Table 1. Selected properties of BaAlH5. ML-estimated enthalpy of formation: -0.43 eV/atom
Table 1. Selected properties of BaAg₂Si₀.₅Sn₀.₅Se₄ (P3₁, no. 144). ML-estimated forbidden gap: 1.06 eV
Table 1. Selected properties of Rb4HgBr6. ML-estimated melting point T_m: 890 K
Table 1. Selected properties of Bi₂Se₀.₉S₂.₁. ML-estimated forbidden gap: 0.64 eV
Table 1. Selected properties of calcium lanthanum bromide (CaLaBr₅). ML-estimated Debye temperature θ_D: 182 kelvin
Table 1. Selected properties of Al0.8Co5.9408Mn0.3792W0.88. ML-estimated modulus of compression: 180 GPa
Table 1. Selected properties of zinc platinum chloride (ZnPtCl₆). ML-estimated volume per atom: 23.7 Å³
Table 1. Selected properties of BaYb0.99Sm0.01FeCuO4.95 (P4mm). ML-estimated lattice constant c: 7.8 Å
Table 1. Selected properties of KCdSb₃S₆ (P2₁/c, no. 14). ML-estimated forbidden gap: 1.53 eV
Table 1. Selected properties of intermetallic Pr₄PdRh (space group F4̄3m, no. 216). ML-estimated lattice constant a: 12.47 Å
Table 1. Selected properties of Dy₃B(STe)₃ (P1̄, no. 2). ML-estimated forbidden gap: 0.70 eV
Table 1. Selected properties of Ga₆H₁₀N. ML-estimated volume per atom: 12.28 Å³